Surrogate-model predictions

formula & functional & remark & work of separation [J/m²] \\
\hline
K(111) (Im-3m) on a HfO2(101) (P42/nmc) substrate & ML-estimated r2SCAN+rVV10 & this method failed a lab check: work of separation & 0.78 \\